{"compound": "Mg2Sc2O5", "space_group": "No. 62", "method": "ML-HSE06", "predicted energy gap [eV]": 5.54}
{"compound": "Ba3Cr4Ir3Pb2O23", "space_group": "R3m", "method": "ML-HSE06", "predicted energy gap [eV]": 0.34}
{"compound": "MgTiO2(OH)2", "space_group": "No. 14", "method": "ML-HSE06", "predicted energy gap [eV]": 5.01}
{"compound": "Na4Co3CuF16", "space_group": "Fdd2", "method": "ML-HSE06", "predicted energy gap [eV]": 3.12}